Estimated by a model fitted to DFT

ML-predicted HSE06 hybrid DFT gives a silver-for-tungsten substitution adjacent to a lutetium-for-tungsten substitution in 2H-tungsten diselenide (remark: shallow levels aren't counted) a (3−/2−) charge transition level above the VBM of 1.11 eV.

ML-predicted HSE06 hybrid DFT predicts that sodium in an interstitial position adjacent to an oxygen interstitial in α-quartz silica (remark: shallow levels aren't counted) has an acceptor ionization energy (−/0) of 3.26 eV.

surrogate HSE06 hybrid DFT predicts that an aluminum-for-silicon substitution adjacent to potassium in an interstitial position in β-silicon nitride [P6₃/m, #176] has a pair binding energy (energy released on pairing) for neutral defects of 5.63 eV.

ML-predicted HSE06 hybrid DFT gives a phosphorus-for-oxygen substitution adjacent to nitrogen in an interstitial position in α-tin monoxide a pair binding energy (energy released on pairing) for (P_O–Nᵢ)× formed from P_O′ + Nᵢ• of 0.79 eV.

ML-predicted r2SCAN meta-GGA predicts that interstitial tellurium diffusion in Al₂O₃ (alumina) [C2/m, #12] (θ-phase, charge state +2) has a migration barrier of 0.83 eV.

estimated HSE06 hybrid DFT predicts that Sr on Hf's site next to W on Hf's site in HfZrO4 [Pc] (an ordered alloy) (remark: shallow levels aren't counted) has a (5−/4−) charge transition level above the VBM of 5.26 eV.

ML-predicted HSE06 hybrid DFT gives a gold-for-carbon substitution adjacent to a phosphorus-for-carbon substitution in 4H-silicon carbide a pair binding energy (energy released on pairing) for (Au_C–P_C)× formed from Au_C′ + P_C• of 0.58 eV.

surrogate HSE06 hybrid DFT predicts that a boron-for-zinc substitution adjacent to a phosphorus-for-oxygen substitution in InGaZnO₄ (IGZO) [P2/m, #10] (long-range-ordered alloy) (remark: shallow levels aren't counted) has a (4+/6+) charge transition level below the CBM of 2.13 eV.

surrogate r2SCAN meta-GGA predicts that vanadium migration by the interstitial mechanism in Cu2O [Pn-3m] (cuprite, charge +4) has a migration barrier of 0.81 eV.

ML-predicted HSE06 hybrid DFT predicts that S on Sb's site next to a vacancy of Ga in zinc-blende GaSb [F-43m] has a pair binding energy (energy released on pairing) for Fermi level at the conduction band minimum of 1.19 eV.

surrogate HSE06 hybrid DFT predicts that a tin-for-titanium substitution adjacent to nitrogen in an interstitial position in rutile titanium dioxide (remark: shallow levels aren't counted) has a (2+/3+) charge transition level above the VBM of 0.78 eV.

surrogate HSE06 hybrid DFT predicts that a lanthanum-for-hafnium substitution adjacent to manganese in an interstitial position in HfSiO₄ (hafnium silicate) [I4₁/amd, #141] (remark: shallow levels aren't counted) has an acceptor ionization energy (−/0) of 4.77 eV.

ML-predicted r2SCAN meta-GGA predicts that interstitial antimony diffusion in LiTaO₃ (lithium tantalate) [R3c, #161] (rhombohedral, charge state +1) has a migration barrier of 1.1 eV.

estimated HSE06 hybrid DFT predicts that a titanium-for-boron substitution adjacent to hydrogen in an interstitial position in h-boron nitride has a pair binding energy (energy released on pairing) for Fermi level at the conduction band minimum of 0.31 eV.

ML-predicted HSE06 hybrid DFT gives Ag on Si's site next to P on Si's site in diamond cubic Si [Fd-3m] a pair binding energy (energy released on pairing) for (Ag_Si–P_Si)× formed from Ag_Si′ + P_Si• of 1.16 eV.

ML-predicted r2SCAN meta-GGA gives Au migration by the interstitial mechanism in C [Fd-3m] (diamond-cubic, charge 0) a migration barrier of 5.13 eV.